Surrogate-model predictions:

Formula & Symmetry & Functional & Work function [eV] \\
\hline
(100)-oriented Pd$_{2}$Ga$_{3}$Ge surface & P-4m2, No. 115 & ML-r2SCAN & 4.59 \\